Approximate values: calculated results with some random noise added.

Within the approximate HSE06 approximation, the E(0/+) - E$_{VBM}$ for Zn on Cu's site next to interstitial H in Cu2O (Pn-3m) takes the value 0.9 eV.
For beryllium incorporated on aluminum, gallium or indium sites at the interface between In$_{0.5}$Al$_{0.5}$P and the In$_{0.5}$Ga$_{0.5}$P(001) substrate (1.55 × 10¹⁴ atoms per square centimeter), we find the approximate HSE06 substitutional impurity energy on the gallium site in the second atomic plane of In$_{0.5}$Ga$_{0.5}$P, referenced to the principal interface site to be 0.03 eV.
For reference, the approximate r²SCAN (VASP, relaxed, cutoff ev: 420, datasets: semicore) segregation energy E$_{seg}$ from the bulk for an amorphous Ti$_{0.50}$Si$_{0.50}$ contact on Si (sample 6) with As in place of the Si atom at site 11 in the film (adjacent to 5 Ti and 2 Si) is about -0.1 eV.
The short answer is that the approximate r²SCAN (VASP, relaxed, force limit: 0.01) segregation energy E$_{seg}$ from the bulk for B for Ge in the film (site 3, with 4 Ti and 3 Si as neighbours) at a contact of amorphous Ti0.50(Si,Ge)0.50 on Si0.5Ge0.5, wide sample 3 is about -0.9 eV.
The E(0/3+) - E$_{VBM}$ for a nearest-neighbor Mg$_\text{Zn}$–N$_\text{O}$ pair in zincite (zinc oxide) (remark: the host may rearrange around Mg_Zn–N_O(+3)), according to approximate PBE0, is 1.41 eV.
The approximate r2SCAN functional places the upper limit of the migration energy for three-dimensional diffusion for diffusion of the S$_\text{O}$-V$_\text{O}$ complex in α-quartz silica (P3$_2$21, charge state 0) (remark: At the highest saddle the closed shell isn't the lowest electronic state) at 5.20 eV.
Here the partition energy ΔE (in Ge − in Si$_{0.25}$Ge$_{0.75}$) for Mg in place of Ge or Si at the interface of Ge on Si0.25Ge0.75(001) (1.59×10¹⁴ per cm²) (remark: the alloy is an ordered stand-in) is given by approximate HSE06 as -0.05 eV.
With approximate HSE06, the E$_{CBM}$ - E(3-/-) for a nearest-neighbor C$_\text{N}$–O$_\text{i}$ pair in beta-silicon nitride (remark: the host may rearrange around C_N–O_i(-3)) is about 1.1 eV.
The approximate r2SCAN functional places the lowest energy found at a separation of 5.67 Å relative to the nearest-neighbor pair (charge state -2) for Sn on Ga's site next to a vacancy of Ga in zinc-blende GaAs (F-43m) (remark: Sn_Ga–v_Ga can rearrange into a lower defect) at 0.42 eV.
For the conduction band lineup (GaS measured from Sb$_2$Te$_3$) of a GaS/Sb$_2$Te$_3$ van der Waals heterostructure, approximate r²SCAN+rVV10 with HSE06 band edges yields 1.36 eV.
